Estimates from a network trained on simulations for materials that may not exist (not simulated directly):

At the ML-r2SCAN+U level, Zr2Mn2FeGe4Sb3O24 [Cmmm] shows a TCW of -29 K.
According to ML-r2SCAN, Ba4Al5Zn2Cu6Ag2 [P1] has an electronic DOS at the Fermi energy of 0.480 per eV per atom.
According to ML-r2SCAN+rVV10, BaIn4Se7 [Pmmn] has a gap to the next-higher conduction band of 0.21 eV.
At the ML-r2SCAN, of the electrons alone, at long wavelengths level, Rb2BaP4O12 [I-4] shows a birefringence of 0.010.
According to ML-r2SCAN, Ti2CaB [Cmcm] has a colour parameter L* of 74.0.
According to ML-r2SCAN, Zr2ZnGa2 [C2/m] has a minimum unscreened plasma energy over polarizations of 2.60 eV.
At the ML-r2SCAN+U shifted to the HSE06 gap level, SrAg2CoV2O8 [P-3] shows a birefringence at 589 nm of 0.035.
According to ML-r2SCAN+U, BaCoAs4O12 [C2/c] (T = 300 K) has an ω at 90% κph accumulation of 226 cm-1.
According to ML-HSE06, C11H17I3O4 [P2_1] has an estimated E_gap with SO coupling of 3.11 eV.
According to ML-r2SCAN, Y2PdAs6 [P-3m1] has a speed of sound (transverse waves) of 2.07 km/s.
At the ML-r2SCAN level, Ga2TaCr [I4/mmm] shows a plasma frequency along the direction where it is lowest of 3.24 eV.
At the ML-r2SCAN level, Be2SiSe4 [I-42m] shows an estimated dE_g^dir/d ln V of 1.90 eV.
According to ML-r2SCAN+rVV10, K2Ag2SnTe4 [Fmm2] has an estimated minimum vertical band gap in the presence of SOC of 0.66 eV.
At the ML-r2SCAN level, SnCa2Zn [P4mm] shows an absorption cross section per unit volume of a small sphere in water from 700 to 1350 nm of 4.65 μm²/μm³.
At the ML-r2SCAN level, YbRh2Ge2 [I4/mmm] shows an elastic stiffness constant C44 of 63.3 GPa.
At the ML-r2SCAN level, SiMgP [I4/mmm] shows an ε″ (interband, 0.75 eV) of 1.62.
At the ML-r2SCAN level, La3O3As [R-3m] shows an effective hole mass along the crystallographic c axis of 3.1 mₑ.
According to ML-r2SCAN, Cu2MnSn [Fm-3m] has a solar absorptance at zero transmittance of 40.4 %.
According to ML-r2SCAN, Mg2Co3Sn [P6_3/mmc] has a magnetic polarization J of 0.413 T.
According to ML-r2SCAN, SnV4Bi [C2/m] has a modulus of elasticity in tension of 133 GPa.
According to ML-r2SCAN, SrMgAl [C2/m] has a max. plasma freq. of 4.08 eV.
According to ML-r2SCAN, TiNiRuRh [Pmmm] has a cohesive energy of the solid of 5.74 eV atom⁻¹.
According to ML-r2SCAN, BaSb2F12 [C2] has an Eg (r2SCAN, no SOC) of 5.93 eV.
According to ML-r2SCAN, MgVTe6 [P4/mmm] has a ρ × λ (best axis) of 24.9 ×10⁻¹⁶ Ω m².
According to ML-r2SCAN+rVV10, Rb6Li2Zr3Np2Te22 [C2] has a magnetic moment of 0.001 μB per atom.
At the ML-r2SCAN level, Y2PdIn6 [P-3m1] shows a P-wave velocity VP of 3.63 km/s.
According to ML-r2SCAN, ErCoGa [Pnma] has an ε″ (interband, 0.5 eV) of 53.
According to ML-r2SCAN, BaBe12Al3Cu2Rh2 [R-3m] has an intensity reflection coefficient at 450 nm of 52.0 %.
According to ML-r2SCAN, Ca3Mg3Sc2Rh4O15 [C2/m] has a D_calc of 4.86 g/cm^3.
At the ML-r2SCAN level, YFeO3 [R32] shows a highest lattice vibrational frequency of 675 cm-1.
At the ML-r2SCAN + spin-orbit coupling level, RbBaSbO4 [I4mm] shows a SOC-induced valence-band spin splitting of 0.27 meV.
According to ML-r2SCAN+rVV10 shifted to the HSE06 gap, K2CaEuBi2 [P-4m2] has a double refraction at long wavelengths of 0.030.